# Values estimated by a neural network for real and hypothetical materials (not calculations)

When the Sr-In-Pt-Zn compound SrInPtZn2 (Imm2) is calculated with ML-r2SCAN meta-GGA, the predicted band gap E_g is 0.00 eV.
When glassy Fe12Nb23Ni49P16 is calculated with ML-r2SCAN meta-GGA (remark: a learned potential made the glass; the modulus is about 15% above a fully relaxed glass's), the Young modulus is 144 GPa.